Rough figures, taken from calculations and perturbed at random

With approximate HSE06, we obtain for a F interstitial beside Nb substituting for Hf in monoclinic HfO2 (remark: Nb_Hf–F_i can rearrange into a lower defect) a 0/-1 level, VBM-referenced of 3.42 eV. With approximate HSE06, we obtain for the nearest-neighbour configuration of the N_i defect and one N atom in an interstitial position in wurtzite GaN a +1/0 thermodynamic level (from VBM) of 2.43 eV. With approximate HSE06, we obtain for the F_O-W_In pair in InGaZnO4 (P2/m) (an ordered alloy) (remark: F_O–W_In(+4) may not be converged) a ε(+4/+3) referenced to the valence band edge of 1.79 eV. Calculations on the nearest-neighbour configuration of the Sn_C substitutional defect and P on the C sublattice in diamond with approximate HSE06 (remark: P_C–Sn_C(-1) may not be converged) yield a ε(+1/-1) above the valence band maximum of 3.78 eV. Calculations on the Hf_Al-Hf_Al pair in α-Al2O3 (R-3c) with approximate HSE06 yield a +2/+1 level, VBM-referenced of 5.69 eV. Calculations on one Ti atom in place of a host Al atom immediately neighbouring the Si_Al substitutional defect in wurtzite AlN with approximate HSE06 yield a thermodynamic charge transition level (0/-1) from the valence band of 5.15 eV. With approximate HSE06, we obtain for the Ta_W-V_W pair in tungstenite (WS2) (P63/mmc) a thermodynamic -1/-2 level above the valence band of 0.44 eV. Calculations on Ga substituting for Si and Sn substituting for Si side by side in α-quartz SiO2 with approximate HSE06 yield a location of ε(0/-1) above the valence band edge of 2.33 eV. Calculations on one W atom in place of a host Hf atom adjacent to a single La atom replacing Hf in Hf0.5Zr0.5O2 in hafnia's polar orthorhombic form, with Hf and Zr in alternate (001) planes with approximate HSE06 yield an energy of the +1/0 transition above the valence band top of 3.64 eV. Calculations on a complex of the O_As substitutional defect and an empty Ga lattice site at nearest-neighbour separation in zinc-blende GaAs with approximate HSE06 yield a 0/-1 level relative to the VBM of 0.38 eV.